Surrogate-model predictions

| formula | symmetry | case | theory | remark | result |
|---|---|---|---|---|---|
| monoclinic HfO2 | P21/c | complex of substitutional Nb on the Hf sublattice and a Na interstitial | ML-estimated HSE06 | shallow levels aren't counted | +2/+1 thermodynamic level (from VBM) 3.49 eV |
| α-Al2O3 | - | 1NN complex of one Nb atom in place of a host Al atom with Ge substituting for Al | ML-HSE06 | shallow levels aren't counted | position of the -2/-3 level above the VBM 7.65 eV |
| wurtzite GaN | P63mc | W on Ga's site next to interstitial Cr | ML-estimated HSE06 | shallow levels aren't counted | ε(+2/+1) − E_V 1.96 eV |